Rough figures, taken from calculations and perturbed at random.

Within approximate hybrid DFT (HSE06), the segregation energy (from the interior of GaAs) for N in place of As at the interface of Al0.25Ga0.75As on GaAs(001) (1.56×10¹⁴ per cm²) comes to about -0.42 eV.
Method: approximate DFT (r2SCAN); property: solute-vacancy binding energy (positive if they attract); structure: Zr migration by the vacancy mechanism in Mo (Im-3m, bcc, on Mo's site, paired with a vacancy of Mo); value: 0.21 eV.
For Os in Al at 650 K, approximate DFT (r2SCAN) gives the segregation energy at the deepest site as -0.8 eV.
For the complex formed by interstitial Ga and a S substitutional on O in monoclinic Ga2O3 (remark: S_O–Ga_i(+3) may not be converged), the metastable transition level below conduction band (+4/+3) expected from approximate hybrid DFT (HSE06) is about 4.2 eV.
Applied to V3Ge/SiGe(001), approximate r²SCAN with HSE06 band edges gives the hole barrier as about 0.33 eV.
For the transition level above valence band (0/-1) for the complex formed by a Re substitutional on W and a Cl substitutional on Se in 2H-WSe2 (remark: at or just beyond a band edge in HSE06), the approximate hybrid DFT (HSE06) value is 1.82 eV.
For a Σ3(112) rhodium grain boundary with boron segregated to interstitial site 1, the approximate r²SCAN (VASP, on a learned potential's structure, coarse mesh) segregation energy per defect is about -1.09 eV.
